Machine-learning estimates, not calculations

ML-r²SCAN+rVV10 run on monoclinic ScNbO4(010) on top of SiO2(001) (I-42d) finished: ideal work of separation = 2.48 J/m2